Estimates from a network trained on simulations (not calculations)

With ML-r2SCAN+rVV10 with HSE06 band edges, we obtain for R-3m Sb2Te2Se(0001) covered by P-4m2 Si3Ge(210) [diamond structure (310)] a valence band offset Ev(Si3Ge) − Ev(Sb2Te2Se) of -0.01 eV.
With ML-r2SCAN, we obtain for Y4SbO4I in No. 12 a clamped-ion permittivity ε∞ computed with the r2SCAN functional of 6.99.
Calculations on VTaO5(100) in No. 62 with an ML model of the study of adsorption in HSE06 (starting from r2SCAN's structures) yield an OH adsorption energy (HSE06) of 2.38 eV.
Calculations on Os on Te's site in ZnBeTe2 in Pmn21 with ML-HSE06 (remark: further charges may be stable) yield a (0/-1) thermodynamic transition level above the valence band edge of 0.62 eV.
Calculations on OsFeZr2Sb2 in No. 160 with ML-r2SCAN yield an optical permittivity ε_opt of 18.5.
Calculations on SiIn3 in R-3m with ML-r2SCAN+rVV10, quasi-harmonic to first order yield a r2SCAN-calculated average linear thermal expansivity at T = 300 K of 17.2 10⁻⁶/K.
Calculations on TiHf2Si in No. 225 with ML-r2SCAN, quasi-harmonic to first order yield a r2SCAN-calculated average linear thermal expansivity at T = 300 K of 8.2 10⁻⁶/K.
Calculations on P63/mmc La(0001) on I4/mmm Th2N2Te(101), fit 2 with ML-r2SCAN+rVV10 (remark: this method failed a lab check) yield a separation work of 1.41 J m⁻².